Calculated results with some random noise added

| compound | symmetry | case | theory | remark | result |
|---|---|---|---|---|---|
| wurtzite GaN | - | Si_Ga substitutional defect and substitutional C on the Ga site on neighbouring sites | approximate HSE06 | - | neutral binding energy 0.81 eV |
| alpha-Al2O3 | R-3c | yttrium on the aluminum site paired with a V_O vacancy | approximate HSE06 | - | energy of the +2/+1 transition below the conduction band bottom 4.2 eV |
| rutile GeO2 | - | V_O-V_O pair | approximate HSE06 | - | transition level for +1/0 relative to the VBM 3.05 eV |
| monoclinic ZrO2 | - | Si_Zr-V_O pair | approximate HSE06 | - | transition level above valence band (-1/-2) 5.22 eV |
| bixbyite In2O3 | - | Ge_In-N_O complex | approximate HSE06 | the host may rearrange around Ge_In–N_O(+5); Ge_In–N_O(+5) may not be converged | +5/+3 thermodynamic level (from VBM) 0.89 eV |
| beta-Si3N4 | - | O occupying one N site in the first coordination shell of interstitial O | approximate HSE06 | the host may rearrange around O_N(-1); the host may rearrange around O_i(-2) | binding energy of the complex formed via O_N(-1) + O_i(-2) → O_N–O_i(-3) -0.19 eV |
| monoclinic Ga2O3 | - | first-neighbour pair formed by the Li_Ga substitutional defect and Fe at a site normally held by Ga | approximate HSE06 | - | binding energy when E_F lies at mid-gap 0.12 eV |
| HfO2 | P21/c | Sc_Hf-V_Hf pair with charge -5, monoclinic | approximate HSE06 | The guest and the vacancy have formal charges of one sign, so they may repel, and be kept together only by the definition | migration enthalpy (along [0 0 1]) 2.61 eV |
| 4H-SiC | - | nearest-neighbor pair of gallium at a silicon site and chlorine on the carbon site | approximate HSE06 | - | E_B (neutral) 3.99 eV |